Machine-learning estimates for real and hypothetical materials:

Within ML-r2SCAN+D3, amorphous Ga$_8$Ge$_{10}$Te$_{42}$Se$_{40}$ (at.%) (remark: a learned potential made the glass) is found to have a predicted E$_{gap}$ (excl. tail states) of 1.13 eV.

amorphous (Al$_2$O$_3$)$_{0.444}$(SiO$_2$)$_{0.387}$(Y$_2$O$_3$)$_{0.169}$ was studied in ML-HSE06 hybrid DFT (remark: a learned potential made the glass), where its predicted E$_{gap}$ (incl. tail states) equals 5.50 eV.

amorphous Si$_{0.54}$Al$_{0.46}$O$_{1.04}$N$_{0.49}$ was studied in ML-r2SCAN meta-GGA (remark: a learned potential made the glass), where its predicted E$_{gap}$ (incl. tail states) equals 3.56 eV.

Within ML-r2SCAN meta-GGA, amorphous Si80Ta20 oxynitride with 29% N (remark: a learned potential made the glass) is found to have a predicted E$_{gap}$ (incl. tail states) of 2.44 eV.

amorphous (La$_2$O$_3$)$_{0.299}$(SrO)$_{0.455}$(SiO$_2$)$_{0.247}$ was studied in ML-r2SCAN meta-GGA (remark: a learned potential made the glass), where its predicted E$_{gap}$ (incl. tail states) equals 3.81 eV.

Within ML-r2SCAN+D3, amorphous As21Sb6Si10Te50Se13 (remark: a learned potential made the glass) is found to have a predicted E$_{gap}$ (excl. tail states) of 1.19 eV.

amorphous Ga$_7$Ge$_8$Se$_{67}$S$_{18}$ (at.%) was studied in ML-r2SCAN+D3 (remark: a learned potential made the glass), where its predicted E$_{gap}$ (excl. tail states) equals 1.58 eV.

Within ML-r2SCAN+D3, amorphous Sb13Si12Te54Se21 (remark: a learned potential made the glass) is found to have a predicted E$_{gap}$ (excl. tail states) of 1.16 eV.

amorphous Si$_{0.74}$La$_{0.26}$O$_{1.45}$N$_{0.28}$ was studied in ML-HSE06 hybrid DFT (remark: a learned potential made the glass), where its predicted E$_{gap}$ (incl. tail states) equals 4.76 eV.

Within ML-r2SCAN meta-GGA, amorphous La61Al25Si14 oxide (remark: a learned potential made the glass) is found to have a predicted E$_{gap}$ (incl. tail states) of 4.17 eV.

amorphous Al$_{0.42}$Si$_{0.37}$Ti$_{0.21}$O$_{1.35}$N$_{0.3}$ was studied in ML-r2SCAN meta-GGA (remark: a learned potential made the glass), where its predicted E$_{gap}$ (incl. tail states) equals 2.31 eV.

Within ML-r2SCAN meta-GGA, amorphous Si92Y8 oxynitride with 28% N (remark: a learned potential made the glass) is found to have a predicted E$_{gap}$ (incl. tail states) of 3.63 eV.